All values below are estimates from a machine-learned model of what the named method would give, not calculations or measurements. Some random noise has been added.

Within the ML-estimated HSE06 approximation, the sequential binding energy (energy with which the preformed neutral cluster holds one further neutral interstitial) for interstitial F trapped by a vacancy with two Sn on neighbouring lattice sites in diamond cubic silicon takes the value 2.49 eV.
Note on the Ti_i defect sitting between the CuAl2 film and the Si(100) surface (remark: an idealized interface): dopant segregation energy (positive if the dopant prefers the semiconductor interior to every interface site) with ML-estimated r²SCAN is -1.1 eV.
Within the ML-estimated r²SCAN approximation, the relaxed film-substrate work of separation for the Zr(0001)/Hf-terminated HfB2(0001) interface with 3.4 atoms of H per square nanometre (remark: not checked against measurements) takes the value 3.56 J/m2.
Within the ML-estimated r²SCAN approximation, the segregation energy (dopant energy at the best interface site minus that inside the semiconductor) for an interface between Nb3Au and SiGe(100) containing Cu at an interstitial site (remark: an idealized interface) takes the value -1.77 eV.
The ML-estimated HSE06 data give the association energy for neutral pair from neutral constituents (> 0 is attractive) for the B_{Si}-Mn_{i} complex in zinc-blende Si0.5Ge0.5 (ordered alloy structure) as about 1.19 eV.
ML-estimated HSE06 predicts the interstitial-to-cluster binding energy for the complex formed when the Ag interstitial joins a dopant-vacancy complex of composition C4V in Si-I (remark: all defects neutral) to be 4.2 eV.
Modelling a complex of F on a lattice site and an interstitial Zr atom in Si (silicon) with ML-estimated HSE06, one finds that the binding energy (neutral pair from neutral constituents, energy released on pairing) is 3.0 eV.
Checked the ML-estimated HSE06 complex binding energy (neutral defects, positive = bound) for Fe in an interstitial position neighboring a Hf substitutional on Si (Fe_i–Hf_Si) in β-Si3N4 (No. 176) and got 0.6 eV.
